1. Al3Ga5N8 (R3m), N vacancy: ML-r2SCAN with HSE06 band edges (remark: further charges may be stable) E(+1/0) - E_VBM 3.3 eV
2. In₂O₃ (R3̄c, no. 167), Zn at the In position (Zn_In): ML-HSE06 hybrid DFT (remark: further charges may be stable) E(+1/0) - E_VBM 0.3 eV